Output of a DFT surrogate for real and hypothetical materials (not first-principles results).

| compound | space group | system | theory | energy cost of swapping two nearby atoms [eV] |
|---|---|---|---|---|
| InVTe | P4/nmm | V and Te on each other's sites, charge: 0 | ML-r²SCAN | 3.4 |
| orthorhombic CsEuMo2O8 | Pccm | pair of Eu_Mo and Mo_Eu antisite defects, charge: 0 | ML-r²SCAN | 4.1 |
| monoclinic N40PdTi39 | Cm | pair of Ti_Pd and Pd_Ti antisite defects, charge: 0 | ML-r²SCAN | 0.9 |
| cubic Ir3Sb7 | Im-3m | pair of Ir_Sb and Sb_Ir antisite defects, charge: 0 | ML-r²SCAN | 4.5 |